crystal & space group & case & functional & remark & ionization potential [eV] \\
\hline
(0001)-oriented rhombohedral Ga$_{2}$ZrO$_{6}$ surface & R-3 & - & ML-r2SCAN+D4 & - & 7.9 \\
(10-14)-oriented rhombohedral GdAlH$_{6}$ surface & R-3m & - & ML-r²SCAN & - & 5.9 \\
BaBNO5 & P3121 & (01-11) surface & ML-r²SCAN & - & 6.4 \\
Li2CdCl4 & Imma & (101) surface & ML-r2SCAN+rVV10 & - & 7.2 \\
(11-2)-oriented monoclinic BAsS$_{3}$ surface & P2$_{1}$/c & - & ML-r2SCAN+rVV10 & - & 6.1 \\
Sr3CuRhO6 & C2/c & (100) surface & ML-r²SCAN & - & 2.7 \\
(100)-oriented orthorhombic PtRuBi$_{8}$F$_{24}$ surface & Cmm2 & - & ML-r2SCAN+rVV10 & - & 5.6 \\
(101)-oriented monoclinic Ga$_{3}$SnSe$_{3}$ surface & C2/m & - & ML-r²SCAN & - & 5.1 \\
CsIn(SO4)2 & C2/m & (001) surface & ML-r²SCAN & - & 5.5 \\
(0001)-oriented rhombohedral Na$_{2}$W$_{3}$S$_{4}$ surface & R-3 & - & ML-r²SCAN & - & 2.8 \\
ZnCaPtO4 & Pnma & (100) surface & ML-r²SCAN & - & 3.9 \\
TbSbTe3 & Pnma & (001) surface & ML-r2SCAN+rVV10 & 4f levels left out & 5.3 \\